A fitted model's guesses for known or invented materials (not first-principles results).

ML-r²SCAN predicts that Ti₃Zn/Al₂O₃, with 2 interfacial O atoms per nm² (remark: a learned potential made the glass) has an unrelaxed work of adhesion of 3.01 J m-2.
ML-r²SCAN predicts that Ru₃W/Al₂O₃, with 2 interfacial O atoms per nm² (remark: a learned potential made the glass) has an unrelaxed work of adhesion of 1.83 J m-2.
ML-r²SCAN gives Zr3Ca on amorphous HfSiO4 (remark: a learned potential made the glass) an unrelaxed work of adhesion of 2.49 J m-2.
ML-r²SCAN predicts that AgIr/ZrO₂, with 4.5 interfacial O atoms per nm² (remark: a learned potential made the glass) has an unrelaxed work of adhesion of 2.38 J m-2.
ML-r²SCAN gives In₃Hf/Al₂O₃, with 7 interfacial O atoms per nm² (remark: a learned potential made the glass) an unrelaxed work of adhesion of 2.70 J m-2.
ML-r²SCAN predicts that crystalline Ti₃ZrC₄/Al₂O₃ (remark: a learned potential made the glass) has an unrelaxed work of adhesion of 1.54 J m-2.
ML-r²SCAN predicts that largely disordered Hf3Ba on amorphous HfSiO4 (remark: a learned potential made the glass) has an unrelaxed work of adhesion of 3.06 J m-2.
ML-r²SCAN gives BiAu/HfO₂ (remark: a learned potential made the glass) an unrelaxed work of adhesion of 0.30 J m-2.
ML-r²SCAN predicts that AlTa/Al₂O₃ (remark: a learned potential made the glass) has an unrelaxed work of adhesion of 1.79 J m-2.
ML-r²SCAN predicts that Ti₃Be/HfO₂, with 2 interfacial O atoms per nm² (remark: a learned potential made the glass) has an unrelaxed work of adhesion of 4.02 J m-2.
ML-r²SCAN predicts that crystalline CaRu/Al₂O₃ (remark: a learned potential made the glass) has an unrelaxed work of adhesion of 3.11 J m-2.
ML-r²SCAN gives NiPb/HfO₂ (remark: a learned potential made the glass) an unrelaxed work of adhesion of 0.20 J m-2.
ML-r²SCAN gives CdPb/ZrO₂, with 7 interfacial O atoms per nm² (remark: a learned potential made the glass) an unrelaxed work of adhesion of 2.99 J m-2.
ML-r²SCAN gives largely disordered Zr₃Ni/ZrO₂, with 4.5 interfacial O atoms per nm² (remark: a learned potential made the glass) an unrelaxed work of adhesion of 3.98 J m-2.
ML-r²SCAN gives Zr₃Al/Al₂O₃ (remark: a learned potential made the glass) an unrelaxed work of adhesion of 2.86 J m-2.
ML-r²SCAN gives Cd₃Pt/ZrO₂ (remark: a learned potential made the glass) an unrelaxed work of adhesion of 0.74 J m-2.
ML-r²SCAN predicts that largely disordered Zr₃Rh/ZrO₂, with 7 interfacial O atoms per nm² (remark: a learned potential made the glass) has an unrelaxed work of adhesion of 3.74 J m-2.
ML-r²SCAN predicts that largely disordered Al3Rh on amorphous ZrO2 with 7 O/nm² between them (remark: a learned potential made the glass) has an unrelaxed work of adhesion of 3.48 J m-2.
ML-r²SCAN predicts that crystalline V₃MoN₄/ZrO₂ (remark: a learned potential made the glass) has an unrelaxed work of adhesion of 1.98 J m-2.
ML-r²SCAN gives crystalline Ti₃Ag/ZrO₂, with 4.5 interfacial O atoms per nm² (remark: a learned potential made the glass) an unrelaxed work of adhesion of 4.10 J m-2.
ML-r²SCAN gives AuCo/ZrO₂, with 4.5 interfacial O atoms per nm² (remark: a learned potential made the glass) an unrelaxed work of adhesion of 2.36 J m-2.
ML-r²SCAN predicts that Tl₃Co/SiO₂ (remark: a learned potential made the glass) has an unrelaxed work of adhesion of 0.10 J m-2.
ML-r²SCAN gives Zr₃Sc/Al₂O₃ (remark: a learned potential made the glass) an unrelaxed work of adhesion of 3.93 J m-2.
ML-r²SCAN gives LaTl/ZrO₂ (remark: a learned potential made the glass) an unrelaxed work of adhesion of 3.04 J m-2.